Crystal	Symmetry	Case	Functional	Remark	Result
BaCa₄P₂ (010)	Cmmm	-	ML-RPBE	-	E_ads(O) from RPBE -2.01 eV
Cs₅RbF₆	C2/m	-	ML-r2SCAN	-	average electron effective mass 0.45 m₀
MoO₂(010)/Al₃Sc(111) interface	-	-	ML-r²SCAN+rVV10	this method failed a lab check	interfacial cleavage energy 2.55 J/m2
Pt3Si2	Pnma	(010) surface	ML-r2SCAN	-	specific surface energy 1.45 J/m2
Mg₄BiO₃	F-43m	-	ML-r²SCAN+rVV10	-	modulus of elasticity in shear 27.7 GPa
Fe3H9S2O15	P-31m	-	ML-r²SCAN+U	-	formation enthalpy -1.38 eV per atom
Sc3V13Cr3B36Mo3	I4mm	-	ML-r2SCAN	-	estimated electronic band gap 0.00 eV
Ni₄Nb₂O₉	P-3c1	-	ML-G0W0 with spin-orbit coupling	-	estimated electronic band gap 3.43 eV
YZr11N16	Pm	-	ML-r2SCAN	-	compression modulus 205 GPa
KLiBeH₄	P2₁/m	-	ML-r2SCAN	-	average electron effective mass 0.89 m₀
Y₂GaB₉O₁₈	Ibam	-	ML-r2SCAN	-	estimated electronic band gap 5.67 eV
Co–Si–P glass (24 at.% Co, 51 at.% Si and 25 at.% P)	-	-	ML-r2SCAN	a learned potential made the glass	energy of formation -0.06 eV per atom
TaGeWSiOx glass (Ta:Ge:W:Si = 65:16:13:6)	-	-	ML-r2SCAN	a learned potential made the glass	εs 14.0
two-layer MnTe slab	-	-	ML-r²SCAN+rVV10	this method failed a lab check	reversible work of separation per unit interface area 0.318 J/m2
Y-Si-O-N glass (cation ratio Y:Si = 79:21, N/(N+O) = 0.12)	-	-	an ML model of a learned potential	-	mass density (ρ) 4.69 g/cc
Y₂Ag	I4/mcm	-	ML-r2SCAN	-	estimated electronic band gap 0.00 eV
AsH4Al4F13	I-4	-	ML-r2SCAN	-	average electron effective mass 2.50 m₀
Ca₂FeNbO₆	C2/c	-	ML-r2SCAN	-	high-frequency dielectric constant ε∞ 5.20
Gd₃BiRh₄O₁₄ (0001)	R-3m	-	ML-r2SCAN	-	work function 5.02 eV
Y₄GaCTe (130)	Cmcm	-	ML-RPBE	-	E_ads(H) from RPBE -0.93 eV
SrGa2GeO6	R-3	Ge and Ga on each other's sites, charge: 0	ML-r2SCAN	-	formation energy of a pair of neighbouring anti-site defects 0.89 eV
Li₂BaMnO₄	P-1	-	ML-PBE0	-	estimated electronic band gap 4.38 eV
Sn₃P₂S₈	P-3m1	tin vacancy (V_Sn)	ML-r²SCAN+rVV10 with HSE06 band edges	further charges may be stable	transition level ε(0/1-) measured from the VBM 0.37 eV
amorphous Al48P32Si11K9 oxide	-	-	ML-r²SCAN+rVV10	a learned potential made the glass	Young's modulus 64 GPa